Surrogate-model predictions

formula	symmetry	case	theory	remark	result
alpha-Al2O3	R-3c	Sn_Al-Co_i pair	surrogate HSE06	shallow levels aren't counted	location of ε(0/-1) above the valence band edge 6.89 eV
monoclinic HfO2	P21/c	Be_Hf substitution next to a Cu atom at an interstitial site	ML-estimated HSE06	shallow levels aren't counted	E(+2/+1) − E_VBM 0.55 eV